Calculated results with some random noise added

| compound | symmetry | case | functional | association energy for N_Si(0) + v_Si(-1) → N_Si–v_Si(-1) [eV] |
|---|---|---|---|---|
| diamond cubic Si | Fd-3m | vacant Si site next to one N atom in place of a host Si atom | approximate HSE06 | 2.17 |